Estimated by a model fitted to DFT

According to ML-HSE06, interstitial Re atoms [+2] in 3C-SiC has a hopping barrier for long-range diffusion of 2.08 eV.